At the ML-r2SCAN+rVV10 level, amorphous Bi40Pb34Si26 oxide (remark: a learned potential made the glass) shows a formation energy of -1.8 eV/atom.
According to ML-r²SCAN, Nb₆Mn₇In (21-30) (R-3) has a surface energy of 2.1 J/m².